Machine-learning estimates, not calculations

estimated DFT-HSE06 predicts that substitutional phosphorus complexed with the copper interstitial in diamond cubic elemental silicon has a binding energy (positive if they attract) (P_Si(+1) + Cu_i(+1) → P_Si–Cu_i(+2)) of -0.46 eV.
ML-predicted DFT-HSE06 predicts that nitrogen on the oxygen site complexed with the iron interstitial in monoclinic zirconium(IV) oxide has a binding energy (positive if they attract) (Fermi level at the conduction band's bottom) of 0.02 eV.
estimated DFT-HSE06 predicts that nitrogen on the germanium site complexed with tin on the germanium site in zinc-blende Si0.5Ge0.5 (an ordered alloy) has a binding energy (positive if they attract) (N_Ge(+1) + Sn_Ge(0) → N_Ge–Sn_Ge(+1)) of 0.21 eV.
ML-DFT-HSE06 gives a vacancy of Zr next to interstitial Cr in HfZrO4 (space group Pc) (an ordered alloy) a binding energy (positive if they attract) (Fermi level at mid-gap) of 4.24 eV.
surrogate DFT-HSE06 gives C on N's site next to Zn on Al's site in wurtzite AlN (space group P63mc) a binding energy (positive if they attract) (C_N(0) + Zn_Al(-1) → C_N–Zn_Al(-1)) of 0.51 eV.
ML-predicted DFT-HSE06 gives Be on Ti's site next to Se on O's site in tetragonal SrTiO3 (space group I4/mcm) a binding energy (positive if they attract) (Be_Ti(0) + Se_O(+4) → Be_Ti–Se_O(+4)) of 2.62 eV.
ML-estimated DFT-HSE06 predicts that aluminum on the indium site complexed with an indium vacancy in CuAu-I ordered In0.5Ga0.5As (space group P-4m2) (an ordered alloy) has a binding energy (positive if they attract) (Al_In(0) + v_In(-1) → Al_In–v_In(-1)) of 0.04 eV.
ML-DFT-HSE06 predicts that La on Ga's site next to interstitial Na in zinc-blende GaSb (space group F-43m) has a binding energy (positive if they attract) (La_Ga(0) + Na_i(+1) → La_Ga–Na_i(+1)) of 0.15 eV.
ML-predicted DFT-HSE06 gives zinc on the boron site complexed with the sodium interstitial in c-boron nitride a binding energy (positive if they attract) (Fermi level at mid-gap) of 1.15 eV.
ML-DFT-HSE06 gives lithium on the gallium site complexed with tellurium on the oxygen site in β-gallium sesquioxide (space group C2/m) a binding energy (positive if they attract) (Li_Ga(0) + Te_O(+2) → Li_Ga–Te_O(+2)) of 4.57 eV.
ML-predicted DFT-HSE06 predicts that Ga on Zn's site next to Ge on Zn's site in wurtzite ZnO (space group P63mc) has a binding energy (positive if they attract) (Ga_Zn(+1) + Ge_Zn(+1) → Ga_Zn–Ge_Zn(+2)) of -0.53 eV.
surrogate DFT-HSE06 gives cadmium on the indium site complexed with hafnium on the indium site in indium gallium zinc oxide (space group P2/m) (an ordered alloy) a binding energy (positive if they attract) (Cd_In(-1) + Hf_In(+1) → Cd_In–Hf_In(0)) of 0.48 eV.
ML-estimated DFT-HSE06 predicts that the carbon self-interstitial complexed with the oxygen interstitial in carbon (space group Fd-3m) has a binding energy (positive if they attract) (C_i(-1) + O_i(0) → C_i–O_i(-1)) of 3.78 eV.
surrogate DFT-HSE06 gives boron on the zirconium site complexed with zinc on the zirconium site in zircon-type ZrSiO4 a binding energy (positive if they attract) (B_Zr(0) + Zn_Zr(-1) → B_Zr–Zn_Zr(-1)) of 0.99 eV.
surrogate DFT-HSE06 gives silver on the hafnium site complexed with the potassium interstitial in monoclinic hafnium(IV) oxide a binding energy (positive if they attract) (Ag_Hf(-1) + K_i(+1) → Ag_Hf–K_i(0)) of 1.05 eV.
ML-predicted DFT-HSE06 predicts that magnesium on the copper site complexed with rhenium on the copper site in red copper oxide (space group Pn-3m) has a binding energy (positive if they attract) (Mg_Cu(0) + Re_Cu(+1) → Mg_Cu–Re_Cu(+1)) of 0.52 eV.